Surrogate-model predictions

ML-r2SCAN+rVV10 run on film of TiGa₃(101) on t-HfO₂(101) (remark: this method failed a lab check: work of separation) finished: work of separation = 1 J/m²
ML-r2SCAN+rVV10 run on film of Pd₅B₂(100) on Lu₂WO₆(101) (remark: this method failed a lab check: work of separation) finished: work of separation = 1.4 J/m²
ML-r2SCAN+rVV10 run on film of PdGa(110) on Ag(111) finished: work of separation = 2.1 J/m²
ML-r2SCAN+rVV10 run on Fm-3m NbN(100) on P-3m1 BaMg2P2(0001) (remark: this method failed a lab check: work of separation) finished: work of separation = 1.1 J/m²